Estimates, from a fitted model

Columns: ML-estimated compression modulus [GPa]; ML-estimated Young modulus [GPa]; ML-estimated Debye temperature [kelvins]
Cr$_3$I$_4$ (C2/m, No. 12) 21.3, 29, 150
LaCO3Pt 91, 90, 280
GeOs3 315, 300, 310
Ti$_3$AlS 122, 170, 420
Lu$_{0.97}$Rh$_{0.03}$ 50, 69, 180
Sb2Fe4O9 (P-3c1) 159, 160, 470
Sb$_{0.9}$Pd$_{0.1}$Se$_2$ 29.0, 35, 170
NbIrBe 248, 230, 350
H$_9$MnZn 19.8, 32, 360
Tl$_{1.02}$Mg$_{0.95}$Ni$_{0.05}$O$_2$ (Pmmn, No. 59) 86, 100, 290
Hf$_{2.9}$Ti$_{0.1}$TaMn$_8$ 158, 220, 350
Fe$_{2.91}$Ni$_{0.09}$B$_{1.1}$ 197, 250, 530
Y$_2$Ti$_2$Te$_7$ 33.1, 54, 190
Al$_{0.11}$Fe$_{0.89}$O$_2$H (Pmn2$_1$, No. 31) 143, 180, 610
ZnH2CrO5 45.3, 60, 370
Ge$_{0.2}$Sn$_{0.8}$ 52, 61, 210
RbGa2 30.0, 42, 220
Ga$_4$Si$_3$O$_{12}$ 118, 170, 560
Pr$_{0.98}$Nd$_{0.02}$ 29.3, 37, 150
Ti3TbNa6PO13 75, 100, 470
Al$_3$Tl$_2$F$_{11}$ 56, 80, 340
Hf0.9Zr0.1C 240, 440, 570
NdO$_2$ 156, 160, 410
Pb0.1472Ba0.4417Cd0.292Sr0.119F2 62, 68, 280